Estimated by a model fitted to DFT

Q: What does ML-predicted r2SCAN+rVV10 give for F-43m GaAs(110) on Cmc21 ZrGeTe4(010)?
A: The work of separation (WoS) is 0.3 J/m^2.

Task: estimate the ML-predicted r2SCAN+rVV10 result for cubic Cu₃Au(100) on trigonal CaMg₂As₂(0001) (remark: this method failed a lab check: work of separation).
Answer: work of separation (WoS) 1.6 J/m^2